# Machine-learning estimates for real and hypothetical materials

Fm-3m Au(111)/C2/c SrGeO3(11-1) stack by ML-r²SCAN+rVV10 (remark: this method failed a lab check) -> ideal work of separation (W_sep) 0.61 J m⁻²
Pnma MoGe2(101)/P-6m2 MoP(0001) stack by ML-r²SCAN+rVV10 (remark: this method failed a lab check) -> ideal work of separation (W_sep) 4.35 J m⁻²
P-62m Pd2Si(0001)/F-43m GaAs(111)B stack by ML-r²SCAN+rVV10 (remark: this method failed a lab check) -> ideal work of separation (W_sep) 1.96 J m⁻²
R-3m RbNdS2(10-14)/R-3c InF3(0001) stack by ML-r²SCAN+rVV10 (remark: this method failed a lab check) -> ideal work of separation (W_sep) 0.91 J m⁻²
P-3m1 MgBr2(0001) on Cmc21 WP2(111) by ML-r²SCAN+rVV10 (remark: this method failed a lab check) -> ideal work of separation (W_sep) 0.28 J m⁻²
Pm-3m YPt3(100)/R-3m NaErS2(0001) stack by ML-r²SCAN+rVV10 (remark: this method failed a lab check) -> ideal work of separation (W_sep) 0.93 J m⁻²
R3m GeTe(11-20)/F-43m InP(110) stack by ML-r²SCAN+rVV10 (remark: this method failed a lab check) -> ideal work of separation (W_sep) 0.84 J m⁻²
Fm-3m LiBr(100)/Cmcm TlI(010) stack by ML-r²SCAN+rVV10 (remark: this method failed a lab check) -> ideal work of separation (W_sep) 0.24 J m⁻²